compound; theory; remark; work of separation W_sep [J/m2]
GaSe (0001) [P6₃/mmc] on a trigonal Ba₅Nb₄O₁₅ (0001) substrate; ML-r2SCAN+rVV10; this method failed a lab check; 0.3
tetragonal ZnF₂ (101) on an orthorhombic RuAl₂ (111) substrate; ML-r2SCAN+rVV10; this method failed a lab check; 1.6
cubic LaRu₂ (100) on a rhombohedral LaAlO₃ (011̄2) substrate; ML-r2SCAN+rVV10; this method failed a lab check; 2.1
hexagonal Sr (0001) on a cubic CdSe (110) substrate; ML-r2SCAN+rVV10; this method failed a lab check; 1.6
cubic YPt₃ (100) on a cubic Pb (100) substrate; ML-r2SCAN+rVV10; this method failed a lab check; 2.8
hexagonal Ti (0001) on a cubic RbAu (110) substrate; ML-r2SCAN+rVV10; this method failed a lab check; 1.8
trigonal Ta₂C (0001) on a trigonal La₂O₂S (0001) substrate; ML-r2SCAN+rVV10; this method failed a lab check; 1.9
cubic ZrN (100) on a rhombohedral LaCuO₂ (011̄2) substrate; ML-r2SCAN+rVV10; this method failed a lab check; 1.2